| formula | symmetry | functional | result |
|---|---|---|---|
| Er2SrTe4 | P2/m, monoclinic | ML-r²SCAN+rVV10 | hole mass 0.5 m_e |
| Ag2LiCs3P2 | Pm, monoclinic | ML-r²SCAN+rVV10 | hole mass 2.0 m_e |
| KRbLa2Cr4O16 | P212121 | ML-DFT-r2SCAN | hole mass 19 m_e |
| ReCaF6 | R-3, rhombohedral | ML-DFT-r2SCAN | hole mass 22 m_e |
| ZrC2N4 | Pbcn, orthorhombic | ML-r²SCAN+rVV10 | hole mass 1.3 m_e |
| zinc indium selenide | P3m1, trigonal | ML-r²SCAN+rVV10 | hole mass 1.0 m_e |
| AlKRb2F6 | Fm-3m, cubic | ML-DFT-r2SCAN | hole mass 11 m_e |
| FeLaNa2F8 | Cmmm, orthorhombic | ML-r²SCAN+U | hole mass 15 m_e |
| BiMn7Sr6O19 | P-1, triclinic | ML-r²SCAN+U | hole mass 1.7 m_e |
| InSc2Ba3LiAs2O5 | I-4m2, tetragonal | ML-DFT-r2SCAN | hole mass 0.6 m_e |
| SnCa2GeTe4 | P2/m, monoclinic | ML-r²SCAN+rVV10 | hole mass 0.5 m_e |
| dilithium selenide | Pnma, orthorhombic | ML-DFT-r2SCAN | hole mass 0.9 m_e |
| Cr2TeS4O4 | Pbcn | ML-r²SCAN+rVV10 | hole mass 2.6 m_e |
| LaNaSeS | R3m, rhombohedral | ML-r²SCAN+rVV10 | hole mass 1.6 m_e |
| Fr2PdCl2F2 | P21 | ML-r²SCAN+rVV10 | hole mass 10 m_e |
| Ba2AsO2SF | P21/m | ML-r²SCAN+rVV10 | hole mass 2.5 m_e |
| NbZrLa2N5 | Cmc21, orthorhombic | ML-DFT-r2SCAN | hole mass 1.1 m_e |
| C13H22O | P21 | ML-r²SCAN+rVV10 | hole mass 12 m_e |
| Na7AlSi4Ag3O16 | P4/nmm, tetragonal | ML-DFT-r2SCAN | hole mass 5 m_e |
| N2H8CrF5 | Pnma, orthorhombic | ML-r²SCAN+U+rVV10 | hole mass 19 m_e |
| CoLi6Br8 | Fm-3m, cubic | ML-r²SCAN+U+rVV10 | hole mass 1.8 m_e |
| Bi2Ra6O11 | P1, triclinic | ML-DFT-r2SCAN | hole mass 6 m_e |
| Y3CuSiSe7 | P63 | ML-DFT-r2SCAN | hole mass 1.1 m_e |
| ZnIn4P4Se | R3m | ML-r²SCAN+rVV10 | hole mass 0.6 m_e |
| Ge3P4 | P-43m, cubic | ML-DFT-r2SCAN | hole mass 0.4 m_e |
| Si6H13NO6 | P212121, orthorhombic | ML-r²SCAN+rVV10 | hole mass 8 m_e |
| Bi2Ge2S5 | P2/c | ML-r²SCAN+rVV10, averaged at 300 K | mean hole mass 0.7 mₑ |
| Li4ScF7 | P-1 | ML-DFT-r2SCAN | hole mass 15 m_e |
| In6TeO12 | R-3, rhombohedral | ML-DFT-r2SCAN | hole mass 7 m_e |
| Cd3SrRb6Te6O20 | C2/m, monoclinic | ML-DFT-r2SCAN | hole mass 4 m_e |
| C14H17NO3S | P21, monoclinic | ML-r²SCAN+rVV10 | hole mass 11 m_e |
| CdZn2Se2O | Cc, monoclinic | ML-r²SCAN+rVV10 | hole mass 0.8 m_e |